Surrogate-model predictions

4H-SiC, Sn on the Si sublattice and substitutional Ga on the Si site on neighbouring sites
functional: ML-HSE06
remark: shallow levels aren't counted
transition level above valence band (0/-1): 0.29 eV

silicon, Te at a site normally held by Si adjacent to Ag at a site normally held by Si
functional: ML-predicted HSE06
remark: shallow levels aren't counted
ε(+2/+1) − E_V: 0.03 eV

wurtzite AlN, B on Al's site next to Mn on Al's site
functional: surrogate HSE06
remark: shallow levels aren't counted
+2/+1 thermodynamic level (from VBM): 0.84 eV

Hf0.5Zr0.5O2 in hafnia's polar orthorhombic form, with Hf and Zr in alternate (001) planes, nearest-neighbor pair of a Ti_Hf substitution and a Mg_Zr substitution
functional: ML-predicted HSE06
remark: shallow levels aren't counted
ε(-3/-4) − E_V: 5.41 eV

monoclinic HfO2 in P21/c, Te on the O sublattice paired with Ca substituting for Hf at nearest-neighbour distance
functional: ML-predicted HSE06
remark: shallow levels aren't counted
(+2/0) level measured from the valence band maximum: 1.86 eV

wurtzite GaN in P63mc, Y_Ga-H_i complex
functional: estimated HSE06
remark: shallow levels aren't counted
location of ε(+1/-1) above the valence band edge: 2.83 eV

α-quartz SiO2, Ca on Si's site next to a vacancy of Si
functional: estimated HSE06
remark: shallow levels aren't counted
transition level above valence band (0/-1): 2.95 eV

β-Ga2O3, C_O-Fe_Ga complex
functional: surrogate HSE06
remark: shallow levels aren't counted
energy of the +3/0 transition above the valence band top: 2.5 eV

α-Al2O3, La on Al's site next to Re on Al's site
functional: surrogate HSE06
remark: shallow levels aren't counted
+3/+2 thermodynamic level (from VBM): 1.27 eV